ML-r²SCAN+rVV10 predicts that La4BaAg2Sb8 (space group I-42m) has a ρ_calc of 6.9 g/cm^3.